Estimates for ideal, clean interfaces

cubic La(100)/K3Bi(0001) junction by ML-r2SCAN+rVV10 (remark: this method failed a lab check: work of separation) → work of separation 0.53 J/m²
Rh2P(110)/Ru5Si3(110) junction by ML-r2SCAN+rVV10 → work of separation 4.35 J/m²
Co2AlSi2(11-20)/TiW(100) [bcc (100)] junction by ML-r2SCAN+rVV10 → work of separation 3.8 J/m²
P63/mmc Cd(0001) on P-6m2 WC(10-10) by ML-r2SCAN+rVV10 → work of separation 1.39 J/m²
TaN(10-10) (P-6m2)/α-W(110) junction by ML-r2SCAN+rVV10 → work of separation 3.46 J/m²
Bi2GeO5(110)/SrCO3(100) junction by ML-r2SCAN+rVV10 → work of separation 0.77 J/m²
Al5C3N(0001)/AgAlTe2(103) junction by ML-r2SCAN+rVV10 → work of separation 0.47 J/m²
NiS(11-20)/rhombohedral BaTiO3(11-20) junction by ML-r2SCAN+rVV10 (remark: this method failed a lab check: work of separation) → work of separation 0.61 J/m²